compound & symmetry & theory & m$_{h}$ [m_0] \\
\hline
UPa$_{3}$K$_{4}$S$_{12}$ & Im$\bar{3}$m & ML-r2SCAN+rVV10 & 0.70 \\
C$_{6}$H$_{8}$O$_{4}$ & P1 & ML-r²SCAN & 5.6 \\
CdTiMg$_{2}$Ge$_{2}$O$_{9}$ & P1 & ML-r²SCAN & 4.9 \\
Be$_{2}$MgN$_{2}$ & P$\bar{3}$m1 & ML-r²SCAN & 1.10 \\